Estimates, from a fitted model

# ML-estimated bulk modulus B [gigapascals]; ML-estimated Debye temperature [K]; ML-estimated enthalpy of formation from the elements [eV/at.]; ML-estimated thermal conductivity [W/(cm K)]
Ni(SbS2)2 (Pnma): 34.2, 229, -0.36, 0.015
Pd2Mo2.4Cr0.6N: 298, 394, -0.25, 0.048
Te2Pd0.88Au0.12 (P-3m1): 62, 206, -0.28, 0.16
rubidium rhenium fluoride (Rb2ReF9): 15.5, 165, -2.53, 0.008
Ta3Co2H5Ga5N2O12: 107, 385, -1.76, 0.023
tantalum monohydride: 201, 347, -0.18, 0.47
Sb1.68Sn0.32O3: 38.4, 271, -1.52, 0.017
TiMnAs2O8: 78, 440, -2.02, 0.023